Estimates, from a fitted model

Columns: ML-estimated formation enthalpy [eV/at.]; ML-estimated melting temperature [K]; ML-estimated Debye temperature Θ_D [K]; ML-estimated modulus of compression [GPa]
Zn0.88Fe0.12S | -0.96 1587 332 74
In2NiO4 | -1.71 2030 409 178
OSeTi | -2.18 1490 298 51
CsCa0.97Tm0.03Cl3 | -2.67 1133 214 24.4
Ba6Si14Ti3 | -0.51 1499 332 51
CdCs | -0.08 505 85.6 7.4
Pd2C | 0.10 1423 273 172
Ni0.91Ge0.09 | -0.12 1513 421 191
NiS6V2 | -0.78 1197 339 58
Ir0.95Rh0.05Br2.87 | -0.43 755 143 23.5
Br2H4MgO2 | -1.36 561 259 21.4
HNbO5Sr2 | -2.86 1660 376 73
As3HO13Sm4 | -2.73 1578 403 112
Al5Lu | -0.28 1290 393 84
VGaH4O6 | -1.64 711 427 45.0
C3Co4 | 0.14 1369 540 245
NCl3 | 0.09 192 160 6.8
BiLaO3 | -2.50 1631 264 74
SiAg8O6 | -0.73 1112 194 84
Cs3N3O11Pd | -0.94 637 181 18.1
Co2GaPd | -0.29 1368 336 187
SnH3Cl3O | -0.97 420 194 14.4
BrClEu | -2.61 1071 195 38.4
BrH4NO4 | -0.30 323 230 13.8
Cu3Mn2 | 0.01 1256 347 108
Ga9Nb15Rb2 | -0.23 1756 318 116
cubic Cu2GaTi (space group Fm-3m) | -0.29 1363 352 130
RuPb2 | 0.10 992 165 86
YTl9Mo2Se3S7 | -0.66 907 132 26.0
BaH4SO6 (space group C2/c) | -1.75 710 291 34.0
Fe2Ge | -0.08 1242 362 155
Nd2O10Si3Sr | -3.50 1806 456 111